IK2O6Rb3 (space group C2/m) / ML-r2SCAN + SOC / E_g (r2SCAN+SOC): 2.38 eV
C28H22Cl4O2Pt (space group P-1) / ML-r2SCAN + SOC / E_g (r2SCAN+SOC): 1.91 eV
F8Sc2Sr (space group C2) / ML-r2SCAN + SOC / E_g (r2SCAN+SOC): 6.98 eV
LiInTi3O8 (space group P3m1) / ML-r2SCAN + SOC / E_g (r2SCAN+SOC): 3.19 eV
Ag9F36K3Mg4Zn8 (space group Im-3) / ML-r2SCAN + SOC / E_g (r2SCAN+SOC): 2.21 eV
La3S6Sc (space group R-3) / ML-r2SCAN + SOC / E_g (r2SCAN+SOC): 2.87 eV
As3Be4K (space group P4/mmm) / ML-r2SCAN + SOC / E_g (r2SCAN+SOC): 0.89 eV
RaSr2Y6O12 (space group P-6) / ML-r2SCAN + SOC / E_g (r2SCAN+SOC): 3.61 eV